{"formula": "Fd-3m Mg2GeO4(110) on Fd-3m Si(111), fit 4", "xc": "ML-r2SCAN+rVV10", "interface dipole (ID) [eV]": -0.03}
{"formula": "film of TiTe2(0001) (P-3m1) on BaTiO3(110) (P4mm)", "xc": "ML-r2SCAN+rVV10", "interface dipole (ID) [eV]": 0.11}
{"formula": "film of Mg2Ge(111) (Fm-3m) on Sc2Te3(001) (Fddd)", "xc": "ML-r2SCAN+rVV10", "interface dipole (ID) [eV]": -1.49}
{"formula": "film of Li2Te(110) (Fm-3m) on LiCl(100) (Fm-3m)", "xc": "ML-r2SCAN+rVV10", "interface dipole (ID) [eV]": 0.65}
{"formula": "film of BaTiO3(11-20) (R3m) on KLuS2(10-11) (R-3m)", "xc": "ML-r2SCAN+rVV10", "interface dipole (ID) [eV]": 0.32}
{"formula": "R-3c LaCuO3(01-12) on F-43m InP(110)", "xc": "ML-r2SCAN+rVV10", "interface dipole (ID) [eV]": 1.09}
{"formula": "film of BN(0001) (P63/mmc) on LaAlO3(110) (Pm-3m)", "xc": "ML-r2SCAN+rVV10", "interface dipole (ID) [eV]": -0.05}
{"formula": "film of SnO(001) (P4/nmm) on Rb2PbCl6(111) (Fm-3m)", "xc": "ML-r2SCAN+rVV10", "interface dipole (ID) [eV]": -1.58}
{"formula": "Pm-3m BaSnO3(100) on I4/mmm BaO2(001)", "xc": "ML-r2SCAN+rVV10", "interface dipole (ID) [eV]": 0.73}
{"formula": "film of ZrSiSe(001) (P4/nmm) on BaSiN2(010) (Cmce)", "xc": "ML-r2SCAN+rVV10", "interface dipole (ID) [eV]": 2.75}
{"formula": "film of Sr3P2O8(0001) (R-3m) on MnTe(11-20) (P63/mmc)", "xc": "ML-r2SCAN+rVV10", "interface dipole (ID) [eV]": -0.95}
{"formula": "film of CuAl2(211) (I4/mcm) on CdF2(110) (Fm-3m), fit 2", "xc": "ML-r2SCAN+rVV10", "interface dipole (ID) [eV]": 0.69}